Estimates, from a fitted model

# ML-estimated Debye temperature [K]; ML-estimated α_L [10⁻⁶/K]; ML-estimated heat of formation [eV per atom]; ML-estimated volume per atom [Å³]; ML-estimated thermal conductivity λ [W/(m K)]
Dy2CoMo8, 310 7.6 -0.02 17.21 21
Cs2Ni3P3, 220 20.4 -0.57 23.1 15
SrSnTi, 250 14.0 -0.52 27.4 2.5
Ca2LiGaGe2, 340 16.7 -0.58 21.6 2.0
Os0.99Ru0.01, 480 5.1 -0.04 14.02 100